Predictions of a model fitted to DFT for possibly hypothetical materials:

Ti3CrTeI6Br3 (C2/c, no. 15) by ML-r2SCAN+U+rVV10 => conduction-band effective mass 5 m0
AuV(PO4)2 (C2/m) by ML-r2SCAN+U => estimated VBM–CBM gap 0.8 eV
(211)-oriented InFe surface (Pm-3m, no. 221) by ML-r²SCAN => work function φ 4.2 eV
AgIn3Te4 (P2/c) by ML-r2SCAN+rVV10 => modulus of rigidity (G) 19 GPa
HfVTe (P4/nmm), neutral V vacancy, V-rich by ML-r²SCAN => E_f 1.4 eV
V4Ge4O13 (P-1) by ML-r2SCAN+U => hole mass 12 m0
P63/mmc lithium peroxide (0001) with a Fm-3m argon(100) overlayer by ML-r2SCAN+rVV10 with HSE06 band edges => valence-band edge of Ar above that of LiO -6.5 eV
glassy HfGaOx (Hf:Ga = 97:3) by ML-r²SCAN (remark: a learned potential made the glass) => low-frequency dielectric constant 19
Sn dissolved in Co at 500 K by ML-r²SCAN => ΔG_seg at grain boundaries -0.7 eV
Th2GeNbN5 (Cmc21, no. 36) by ML-HSE06 => estimated VBM–CBM gap 0.0 eV
glassy Ti-Al-Ge-B-O-N (cation ratio Ti:Al:Ge:B = 60:17:12:11, N/(N+O) = 0.16) by ML-r2SCAN with HSE06's shift (remark: a learned potential made the glass; this method failed a lab check) => estimated Tauc gap energy E_T 3.6 eV
Sr2PO4Br (Pbcm, no. 57) by ML-HSE06 => ion-clamped dielectric constant 2.9
(11-20)-oriented La3ScRu6C4 surface (P3m1, no. 156) by ML-r²SCAN => work function φ 3.2 eV
(100)-oriented PbC6P2H18Cl4 surface (P21/c, no. 14) by ML-r2SCAN+rVV10 => VBM depth below vacuum 6.4 eV
glassy SnGaOx (Sn:Ga = 50:50) by ML-r2SCAN+rVV10 (remark: a learned potential made the glass) => density (d) 6.1 g/cm3
Rb2CdBaBr6 (R-3, no. 148) by ML-r2SCAN+rVV10 => hole mass 3.1 m0
Fe3Au2 (I4/mmm, no. 139), neutral vacancy on the gold sublattice, Au-rich by ML-r²SCAN => E_f 1.1 eV
K2Tl2CdNiCl12 (P-1, no. 2) by ML-r2SCAN+rVV10 => hole mass 8 m0
Pd solute in hcp Co at 500 K by ML-r²SCAN => ΔG_seg at grain boundaries -0.3 eV
diamond(110)–nickel arsenide interface by ML-r2SCAN with HSE06 band edges (remark: this method failed a lab check) => n-type Schottky barrier 4.1 eV
magnesium sulphate (I41/amd, no. 141), at 300 K by ML-r²SCAN => isotopically pure lattice thermal conductivity 6 W m-1 K-1
glassy Zr-Sr-Sc-O-N (cation ratio Zr:Sr:Sc = 71:22:7, N/(N+O) = 0.45) by ML-r2SCAN+rVV10 (remark: a learned potential made the glass) => density (d) 5.1 g/cm3
hafnium diselenide monolayer/iridium(110) interface by ML-r2SCAN+rVV10 => unrelaxed interfacial cleavage energy 1.6 J/m²
LaPt2 on AlSb(001) by ML-r²SCAN => interfacial energy γ 0.0 J/m²
Y4Al2SnRu2O19 (Fmm2, no. 42), Y and Ru on each other's sites, charge: 0 by ML-r²SCAN => close anti-site pair energy 2.7 eV
platinum(001) in contact with lithium phosphate (010) by ML-r2SCAN+rVV10 with HSE06 band edges => n-type Schottky barrier 4.9 eV
glassy B-Ge-Al-O-N (cation ratio B:Ge:Al = 37:35:28, N/(N+O) = 0.5) by ML-r²SCAN (remark: a learned potential made the glass) => low-frequency dielectric constant 8
Zr3TiMn3ZnO12 (P312) by ML-HSE06, on the structure from r2SCAN => ion-clamped dielectric constant 4.5
Y2SiAs (P-6m2), (11-22) surface by an ML model of the study of adsorption in HSE06 (starting from r2SCAN's structures) => O adsorption energy (HSE06) -2.2 eV
zinc sulphide (P63mc, no. 186), zinc hopping between interstitial positions, ion charge: 2, path: the easiest by ML-r2SCAN on a learned potential's paths => E_mig 0.6 eV
CuScS2 (P63mc, no. 186), copper hopping between interstitial positions, ion charge: 1, path: the easiest by ML-r2SCAN on a learned potential's paths => E_mig 0.2 eV
zinc(0001) in contact with thorium dioxide (110) by ML-r2SCAN+rVV10 with HSE06 band edges => n-type Schottky barrier 2.8 eV